Output of a DFT surrogate for known or invented materials

ML-r2SCAN on a learned potential's paths gives Sr migration by the vacancy mechanism in SrWO4 (P2/c) (charge: 2, path: the easiest) a migration energy of 1.58 eV.

ML-r2SCAN on a learned potential's paths predicts that interstitial scandium (Sc_{i}) diffusion in CSc (#221) (path: the easiest) has a migration energy of 0.56 eV.

ML-r2SCAN on a learned potential's paths gives zinc vacancy (Va_{Zn}) diffusion in Ti2ZnN (#194) (path: the easiest) a migration energy of 0.40 eV.

ML-r2SCAN on a learned potential's paths gives Sc migration by the interstitial mechanism in SrSc3Mg2 (P-6m2) (path: the easiest) a migration energy of 0.41 eV.

ML-r2SCAN on a learned potential's paths gives yttrium vacancy (Va_{Y}) diffusion in Y4Zr4S11 (#156) (path: the easiest) a migration energy of 1.55 eV.

ML-HSE06 on a learned potential's paths gives Ba migration by the interstitial mechanism in Ba2AlNbO6 (Fm-3m) (charge: 2, path: the easiest) a migration energy of 0.67 eV.

ML-r2SCAN+U on a learned potential's paths predicts that oxygen vacancy (Va_{O}) diffusion in pyrochlore Mn2Tl2O7 (ion charge: -2, path: the easiest) has a migration energy of 0.88 eV.

ML-r2SCAN on a learned potential's paths predicts that Pb migration by the vacancy mechanism in PbZn11W12O48 (C2) (charge: 1, path: the easiest) has a migration energy of 2.55 eV.